Surrogate-model predictions

## monoclinic HfO2, 1NN complex of interstitial Cu with Ta occupying one Hf site
ML-predicted HSE06 results
binding energy of the pair in charge state -2: 0.28 eV